A machine-learned model estimated all of the following values to approximate the stated functional; they are not calculations or measurements. Some random noise has been added.

Evaluating the relaxed adhesion energy (work per area to split the interface, minimized over which surface keeps the impurity) for the interface between Al$_{3}$Sc (111) and Zr-terminated aluminium diboride-structured ZrB$_{2}$ (0001) containing hydrogen impurities at 1.2e15 cm⁻² (remark: not checked against measurements) with estimated r2SCAN gives 1.3 J m⁻².
Checked the estimated HSE06 pairing energy (isolated neutral defects minus neutral pair, positive if bound) for silicon on the Se sublattice as a nearest neighbour of carbon substituting for Se in MoSe$_{2}$ monolayer and got 1.0 eV.
For the interstitial-to-cluster binding energy for an interstitial gold atom held at a vacancy whose nearest neighbours include three Se in diamond-cubic Ge (Fd-3m) (remark: all defects neutral), the estimated HSE06 value is 2.8 eV.
The estimated r2SCAN value of the best-site segregation energy (interface minus semiconductor interior) for an interstitial chromium atom at the interface between LaZn$_{4}$ and Si (100) (remark: an idealized interface) is about -2.27 eV.
The estimated HSE06 E_b for neutral pair from neutral constituents (energy released on pairing) for the Na_i-N_i associate in rhombohedral LaAlO3 is about 4.2 eV.
The estimated r2SCAN result for the dopant segregation energy (best interface site relative to the semiconductor interior, negative if the interface is preferred) of amorphous Lu$_{0.8}$Ti$_{0.2}$O$_{1.6}$ on Si (100) with substitutional carbon at the interface (remark: an idealized interface; a learned potential made the glass) is -0.9 eV.
Based on estimated HSE06, the complex binding energy for neutral pair from neutral constituents (energy released on pairing) for Bi on Ge's site next to interstitial Al in zinc-blende SiGe (F-43m, an ordered alloy) is estimated at 0.32 eV.
For the pair binding strength (energy by which the neutral pair lies below its separate neutral constituents) for the nearest-neighbour configuration of an extra boron atom on the monolayer and tellurium occupying one Se site in WSe$_{2}$ monolayer, the estimated HSE06 value is 0.89 eV.
The predicted binding energy (positive if they attract) (between neutral defects) for the Liᵢ–Zn_Si pair in zinc blende Si₀.₅Ge₀.₅ (an ordered alloy), using estimated HSE06, is 2.0 eV.
The estimated HSE06 functional places the pairing energy for neutral defects (positive if bound) for the Cu-Nb pair (Cu_La–Nb_La) in rhombohedral LAO (R-3c, no. 167) at about 4.44 eV.
Note that the estimated HSE06 binding energy (positive if they attract) (between neutral defects) for Bi on Si's site next to vanadium on Si's site in diamond cubic Si (Fd-3m) is 1.6 eV.
Within estimated HSE06, the association energy (neutral pair from neutral constituents, isolated defects minus complex) for S on Ge's site next to Zr on Ge's site in zinc-blende SiGe (F-43m, an ordered alloy) comes to 1.03 eV.
For the complex binding energy for neutral pair from neutral constituents (isolated defects minus complex) of a nearest-neighbor Ru_B–La_B pair in zinc-blende boron nitride, estimated HSE06 yields about 0.0 eV.
We report the estimated HSE06 binding energy for neutral defects (positive if bound) for interstitial Sc adjacent to Ti on the In site (Sc_{i}–Ti_{In}) in bixbyite In2O3 as -0.5 eV.
With exchange and correlation described by estimated r2SCAN, the best-site segregation energy (interface minus semiconductor interior) for a single zirconium interstitial placed at the RhGe-on-Si (100) interface (remark: an idealized interface) is -2.4 eV.
Property: segregation energy; system: substitutional aluminum at the interface of Pd$_{2}$Ga (relaxed from COD 8102983) on Si (110) (remark: an idealized interface); estimated r2SCAN value: -1.6 eV.
With estimated HSE06, the binding energy (positive if they attract) (between neutral defects) for a complex of an Au interstitial defect and a Cu-on-Ge substitution in zinc-blende Si$_{0.5}$Ge$_{0.5}$ (an ordered alloy) is about 1.6 eV.
Property: complex binding energy for neutral defects (energy cost of separating the pair); system: the Cl_i–Va_As center in cubic boron arsenide; estimated HSE06 value: 6.42 eV.
